Machine-learning estimates for real and hypothetical materials.

ML-r²SCAN run on crystalline Pt3Ru on amorphous HfSiO4 (remark: a learned potential made the glass; this method failed a lab check) finished: effective work function = 5.5 eV
ML-r²SCAN run on RuW gate on a-Al2O3, interfacial oxygen 4.5 nm⁻² (remark: a learned potential made the glass; this method failed a lab check) finished: effective work function = 4.8 eV
ML-r²SCAN run on SbIn gate on a-ZrO2 (remark: a learned potential made the glass; this method failed a lab check) finished: effective work function = 4.2 eV
ML-r²SCAN run on Al3Cu gate on a-Al2O3, interfacial oxygen 2 nm⁻² (remark: a learned potential made the glass; this method failed a lab check) finished: effective work function = 3.6 eV
ML-r²SCAN run on crystalline HfNbC2 on amorphous ZrO2 (remark: a learned potential made the glass; this method failed a lab check) finished: effective work function = 3.9 eV
ML-r²SCAN run on crystalline MoZr on amorphous ZrO2 (remark: a learned potential made the glass; this method failed a lab check) finished: effective work function = 3.6 eV
ML-r²SCAN run on Sr3Hf on amorphous HfSiO4 with 7 O/nm² between them (remark: a learned potential made the glass; this method failed a lab check) finished: effective work function = 3.6 eV
ML-r²SCAN run on Tc3Ag gate on a-HfSiO4, interfacial oxygen 4.5 nm⁻² (remark: a learned potential made the glass; this method failed a lab check) finished: effective work function = 4.9 eV
ML-r²SCAN run on Tc3Mo on amorphous ZrO2 with 2 O/nm² between them (remark: a learned potential made the glass; this method failed a lab check) finished: effective work function = 4.3 eV
ML-r²SCAN run on crystalline Zr3MoN4 on amorphous SiO2 (remark: a learned potential made the glass; this method failed a lab check) finished: effective work function = 3.2 eV
ML-r²SCAN run on largely disordered CaW on amorphous Al2O3 (remark: a learned potential made the glass; this method failed a lab check) finished: effective work function = 3.2 eV
ML-r²SCAN run on Mo3Nb gate on a-SiO2 (remark: a learned potential made the glass; this method failed a lab check) finished: effective work function = 4.0 eV